compound; symmetry; functional; remark; result
rhombohedral Yb6MoO12(14-50) slab; R-3; ML-r²SCAN; -; surface energy 1.11 J/m²
In0.125Ga0.875As/In0.1875Al0.3125Ga0.5As interface, pseudomorphic on GaAs(001); -; ML-HSE06+SOC; this method failed a lab check; hole barrier from the first layer into the second 0.15 eV
MnWO4; P2/c; ML-r2SCAN+U+rVV10; without LO-TO splitting; highest zone-center phonon 875 cm⁻¹
monolayer ZrSe2 on ZrN(100); -; ML-r2SCAN+rVV10 with HSE06 band edges; this method failed a lab check; electron barrier 0.18 eV